ML estimates for real and hypothetical materials (not first-principles results).

ML-r2SCAN meta-GGA run on Ba4CuSb [P21/c] finished: predicted band gap = 0.00 eV
ML-r²SCAN+rVV10 run on tetragonal SnCu3Nb3Te2As9 [P4/nmm] finished: predicted band gap = 0.00 eV